Please note that all values here are machine-learned estimates of the indicated method's results, not actual calculations or measurements. Some random noise has been added.

The ML-predicted r2SCAN+rVV10 functional places the work of separation (relaxed separated slabs minus the joined interface, per unit area, with the impurity on its preferred side) for CoAl(110) bonded to TiO2(101) (rutile structure) with Mg at 0.33 monolayer coverage in between (remark: this method failed a lab check: a work of adhesion's change between two substrates) at 2.12 J/m².
The predicted neutral binding energy (referenced to the two isolated neutral defects, positive if pairing is favoured) for Re on the Si sublattice with an interstitial H atom as its nearest neighbour in SiGe, ordered as zinc blende (the real alloy is random), using ML-predicted HSE06, is 2.19 eV.
The relaxed adhesion energy (work per area to split the interface, minimized over which surface keeps the impurity) that ML-predicted r2SCAN+rVV10 assigns to a layer of Ir(111) on a substrate of Ru-ended caesium chloride-type RuSi(111) with 1.4e15 atoms/cm² of S sandwiched between them (remark: this method has passed no lab check, and failed one on pairs that react) is 2.1 J/m2.
In the ML-predicted HSE06 description of the Pt_i defect and an extra Ta atom between lattice sites side by side in fluorite CeO2 (remark: all defects neutral), the defect-defect binding energy is 0.10 eV.
Q: What is the ML-predicted HSE06 neutral binding energy (referenced to the two isolated neutral defects, positive if pairing is favoured) for interstitial N directly beside the vanadium interstitial in bixbyite Y2O3? A: about 5.90 eV.
For a system consisting of the Mg-on-Si substitution sitting between the Li (bcc) film and the SiGe(110) surface (remark: an idealized interface), the ML-predicted r2SCAN interface segregation energy (lowest-energy interface site minus semiconductor bulk site) is about -1.7 eV.
Based on ML-predicted r2SCAN, the segregation energy (minimum dopant energy over interface sites minus its energy within the semiconductor) for In substituting for Ge in the interfacial region of CuZn/Ge(001) (remark: an idealized interface) is estimated at about -1.02 eV.
Result for a layer of K(110) on a substrate of calcium hexaboride-type LaB6(111) with B at 4.00 monolayer coverage sandwiched between them (remark: not checked against measurements), ML-predicted r2SCAN level, work of separation (relaxed separated slabs minus the joined interface, per unit area, with the impurity on its preferred side): 1.4 J/m².
System: the nearest-neighbour configuration of Be substituting for Si and the N_Si substitutional defect in silicon; functional: ML-predicted HSE06; complex binding energy (sum of the two neutral formation energies minus that of the neutral pair): 2.1 eV.
The relaxed adhesion energy (work per area to split the interface, minimized over which surface keeps the impurity) that ML-predicted r2SCAN+rVV10 assigns to the interface between Pd(111) and HfO2(210) (polar orthorhombic hafnia structure) containing B at a coverage of 1/3 ML (remark: this method failed a lab check: a work of adhesion's change between two substrates) is about 1.75 J/m².
In ML-predicted r2SCAN, the relaxed separation work associated with Co(0001) deposited over 12.0 atoms/nm² of H on Al-ended γ-LiAlO2-type LiAlO2(101) (remark: not checked against measurements) is 0.5 J/m2.
For reference, the ML-predicted HSE06 binding energy for the nearest-neighbour pair of Zn substituting for B and Ag on the B sublattice in cubic BN (remark: all defects neutral) is 0.2 eV.
Result for the Ag(111)-on-B-ended TiB2(0001) (aluminium diboride structure) interface carrying O at a dose of 3.6e14 cm^-2 (remark: not checked against measurements), ML-predicted r2SCAN level, relaxed work of adhesion: about 1.5 J/m2.
The predicted binding energy (neutral pair relative to its separate neutral parts, positive if bound) for a pair of adjacent defects in GeO2 (P42/mnm) comprising H on the O sublattice and one Nb atom in place of a host Ge atom, using ML-predicted HSE06, is 1.0 eV.
ML-predicted HSE06 predicts the neutral binding energy (referenced to the two isolated neutral defects, positive if pairing is favoured) for the F interstitial and C occupying one O site on neighbouring sites in rutile GeO2 to be 3.7 eV.
Checked the ML-predicted r2SCAN interface segregation energy for V3Si on Ge(001) with a single Sc interstitial at the interface (remark: an idealized interface) and got -2.6 eV.
Using ML-predicted HSE06, we find that the pairwise binding energy for wurtzite GaN with an interstitial Fe atom sitting right next to one Al atom in place of a host Ga atom (remark: all defects neutral) is 1.0 eV.
